Surrogate-model predictions

## hexagonal Mg(101̄1)/orthorhombic SiS₂(110) junction
estimated r2SCAN+rVV10 results
remark: this method failed a lab check: work of separation
W_sep: 0.2 J m⁻²

## tetragonal CuAu(101)/hexagonal Hf(0001) junction
estimated r2SCAN+rVV10 results
W_sep: 3.98 J m⁻²

## C15 YPt₂(111)/cubic ScSe(100) junction
estimated r2SCAN+rVV10 results
W_sep: 2.11 J m⁻²

## D03 Fe₃Si(111)/monoclinic TaAs₂(101̄) junction
estimated r2SCAN+rVV10 results
W_sep: 2.7 J m⁻²

## rhombohedral TlSbTe₂(101̄4)/cubic MgSe₂(100) junction
estimated r2SCAN+rVV10 results
W_sep: 0.65 J m⁻²

## monoclinic AlNbO₄(001)/tetragonal LaOBr(001) junction
estimated r2SCAN+rVV10 results
W_sep: 0.26 J m⁻²

## cubic MgSe(100)/cubic KNiF₃(100) junction
estimated r2SCAN+rVV10 results
W_sep: 0.75 J m⁻²

## Pd(111) on N-ended Ta2N(−12−11) (ε-Fe2N structure)
estimated r2SCAN+rVV10 results
remark: this method has passed no lab check, and failed one on pairs that react
W_sep: 3.92 J m⁻²

## trigonal ZrTe₂(0001)/orthorhombic ZrTe₅(010) junction
estimated r2SCAN+rVV10 results
W_sep: 0.23 J m⁻²

## R-3m PdCoO2(0001) on Fm-3m VN(100)
estimated r2SCAN+rVV10 results
W_sep: 3.25 J m⁻²

## cubic TiN(100)/rhombohedral LiPb(112̄0) junction
estimated r2SCAN+rVV10 results
W_sep: 0.94 J m⁻²

## P6/mmm YB2(11-20) on Pm-3m PrCd(100)
estimated r2SCAN+rVV10 results
W_sep: 2.38 J m⁻²